Estimates for ideal, clean interfaces

formula & method & remark & result \\
\hline
Na (110)/B-terminated CuAl2-structured Ta$_{2}$B (001) stack & estimated r2SCAN+rVV10 & this method has passed no lab check, and failed one on pairs that react & separation work 1.49 J/m^2 \\
Au (001)/rutile-structured MgF$_{2}$ (100) stack & estimated r2SCAN+rVV10 & this method failed a lab check: a work of adhesion's change between two substrates & separation work 0.36 J/m^2 \\
K (110)/V-terminated cubic perovskite-structured SrVO$_{3}$ (001) stack & estimated r2SCAN+rVV10 & this method has passed no lab check, and failed one on pairs that react & separation work 1.16 J/m^2 \\
cubic TiRu (110)/cubic LuMg (100) stack & estimated r2SCAN+rVV10 & - & ideal work of separation (W$_{sep}$) 3.29 J/m^2 \\
NaCl-type NaI (110)/orthorhombic ThS$_{2}$ (100) stack & estimated r2SCAN+rVV10 & - & ideal work of separation (W$_{sep}$) 0.4 J/m^2 \\
rhombohedral YI$_{3}$ (0001)/cubic NaCl (100) stack & estimated r2SCAN+rVV10 & - & ideal work of separation (W$_{sep}$) 0.16 J/m^2 \\
trigonal CaO$_{2}$H$_{2}$ (0001)/orthorhombic PdF$_{4}$ (100) stack & estimated r2SCAN+rVV10 & - & ideal work of separation (W$_{sep}$) 1.03 J/m^2 \\
P63mc PbI2(0001) [4H polytype] on Fm-3m Na2S(111) & estimated r2SCAN+rVV10 & - & ideal work of separation (W$_{sep}$) 0.24 J/m^2 \\
B2 TmTl (100)/monoclinic MoO$_{2}$ (100) stack & estimated r2SCAN+rVV10 & - & ideal work of separation (W$_{sep}$) 3.65 J/m^2 \\
I4/mmm TaNi2(112) on P4/nmm Ba2OTe(001) & estimated r2SCAN+rVV10 & this method failed a lab check: work of separation & ideal work of separation (W$_{sep}$) 1 J/m^2 \\
β-Co (100)/orthorhombic Cr$_{3}$C$_{2}$ (101) stack & estimated r2SCAN+rVV10 & - & ideal work of separation (W$_{sep}$) 4.46 J/m^2 \\
Im-3m Ra(110) on Pnma Ni2Ge(001) & estimated r2SCAN+rVV10 & - & ideal work of separation (W$_{sep}$) 2.24 J/m^2 \\
Pm-3m YZn(100) on R-3m PdCoO2(01-15) & estimated r2SCAN+rVV10 & - & ideal work of separation (W$_{sep}$) 4.61 J/m^2 \\
hexagonal Ti$_{2}$InN (0001)/hexagonal Hf$_{5}$Ge$_{3}$ (10$\bar{1}$1) stack & estimated r2SCAN+rVV10 & - & ideal work of separation (W$_{sep}$) 3.56 J/m^2 \\
hexagonal Si$_{3}$N$_{4}$ (0001)/cubic ZnS (111)A stack & estimated r2SCAN+rVV10 & - & ideal work of separation (W$_{sep}$) 1.63 J/m^2 \\
hexagonal VP (10$\bar{1}$0)/trigonal HfS$_{2}$ (0001) stack & estimated r2SCAN+rVV10 & this method failed a lab check: work of separation & ideal work of separation (W$_{sep}$) 0.32 J/m^2 \\
trigonal Co$_{2}$AlSi$_{2}$ (11$\bar{2}$0)/cubic NaF (100) stack & estimated r2SCAN+rVV10 & this method failed a lab check: work of separation & ideal work of separation (W$_{sep}$) 0.41 J/m^2 \\
Im-3m V(100) on Pmn21 Te2SO7(010) & estimated r2SCAN+rVV10 & this method failed a lab check: work of separation & ideal work of separation (W$_{sep}$) 1.25 J/m^2 \\
orthorhombic Pt$_{3}$Ge$_{2}$ (100)/hexagonal Ru$_{7}$B$_{3}$ (10$\bar{1}$0) stack & estimated r2SCAN+rVV10 & - & ideal work of separation (W$_{sep}$) 3.65 J/m^2 \\
Pnma CoB(210) on Pm-3m CsPbCl3(110) & estimated r2SCAN+rVV10 & this method failed a lab check: work of separation & ideal work of separation (W$_{sep}$) 0.64 J/m^2 \\
Pnnm CuSe2(010) on Fm-3m BaO(100) & estimated r2SCAN+rVV10 & this method failed a lab check: work of separation & ideal work of separation (W$_{sep}$) 0.55 J/m^2 \\
orthorhombic HfSi$_{2}$ (010)/cubic HfB$_{12}$ (100) stack & estimated r2SCAN+rVV10 & - & ideal work of separation (W$_{sep}$) 4.3 J/m^2 \\
cubic Ir (110)/m-LaVO$_{4}$ (010) stack & estimated r2SCAN+rVV10 & this method failed a lab check: work of separation & ideal work of separation (W$_{sep}$) 1.24 J/m^2 \\
β-Co (100)/cubic Cs$_{2}$TeBr$_{6}$ (100) stack & estimated r2SCAN+rVV10 & this method failed a lab check: work of separation & ideal work of separation (W$_{sep}$) 0.4 J/m^2 \\